## AgAl₂Zn₆ (space group C2/m)
ML-r2SCAN results
ε_2 at 1.25 eV excluding the intraband (Drude) term: 42

## Ca₃Co₆Ga₂Si₃ (space group F4̄3m)
ML-r2SCAN results
ε_2 at 1.25 eV excluding the intraband (Drude) term: 29

## GeSb₂Zr₆ (space group P6̄2m)
ML-r2SCAN results
ε_2 at 1.25 eV excluding the intraband (Drude) term: 39

## Ag8Ge6TeSe (space group R-3m)
ML-r2SCAN results
ε_2 at 1.25 eV excluding the intraband (Drude) term: 25

## Ir₆NbZr (space group P4/mmm)
ML-r2SCAN results
ε_2 at 1.25 eV excluding the intraband (Drude) term: 30

## MgNiSi (space group P213)
ML-r2SCAN results
ε_2 at 1.25 eV excluding the intraband (Drude) term: 37

## Ni₇Pd₃Y₂ (space group P2/m)
ML-r2SCAN results
ε_2 at 1.25 eV excluding the intraband (Drude) term: 35

## AlTa₁₀ (space group C2/m)
ML-r2SCAN results
ε_2 at 1.25 eV excluding the intraband (Drude) term: 38

## titanium silicocarbide MAX phase
ML-r2SCAN results
ε_2 at 1.25 eV excluding the intraband (Drude) term: 22

## Au₅Cu₁₅Pt₈Si₁₂ (space group P2₁)
ML-r2SCAN results
ε_2 at 1.25 eV excluding the intraband (Drude) term: 33

## AgGa₃Y₄ (space group Imma)
ML-r2SCAN results
ε_2 at 1.25 eV excluding the intraband (Drude) term: 31

## MnN₅Y₄ (space group Pmmm)
ML-r2SCAN results
ε_2 at 1.25 eV excluding the intraband (Drude) term: 6

## BaSr₂Zn₉ (space group R3̄m)
ML-r2SCAN results
ε_2 at 1.25 eV excluding the intraband (Drude) term: 33

## Ag₂CuNi (space group P3̄m1)
ML-r2SCAN results
ε_2 at 1.25 eV excluding the intraband (Drude) term: 21

## SrInGa (space group P21/c)
ML-r2SCAN results
ε_2 at 1.25 eV excluding the intraband (Drude) term: 27

## Ag₅AlGe (space group P4/mmm)
ML-r2SCAN results
ε_2 at 1.25 eV excluding the intraband (Drude) term: 17

## CoLaRh₂Sc₄ (space group R3̄m)
ML-r2SCAN results
ε_2 at 1.25 eV excluding the intraband (Drude) term: 28

## Mg₂PtSr₂ (space group C2/m)
ML-r2SCAN results
ε_2 at 1.25 eV excluding the intraband (Drude) term: 20

## Ag5GaP (space group P4/mmm)
ML-r2SCAN results
ε_2 at 1.25 eV excluding the intraband (Drude) term: 22

## La2Eu3Ge3Pt (space group P-4m2)
ML-r2SCAN results
ε_2 at 1.25 eV excluding the intraband (Drude) term: 16

## F₁₂KNa₄Pd₃ (space group Im3̄)
ML-r2SCAN results
ε_2 at 1.25 eV excluding the intraband (Drude) term: 0.13

## AgPd₂Rh (space group R3̄m)
ML-r2SCAN results
ε_2 at 1.25 eV excluding the intraband (Drude) term: 36

## InY₂ (space group Cmcm)
ML-r2SCAN results
ε_2 at 1.25 eV excluding the intraband (Drude) term: 25

## LaSi₃V (space group P6₃/mmc)
ML-r2SCAN results
ε_2 at 1.25 eV excluding the intraband (Drude) term: 19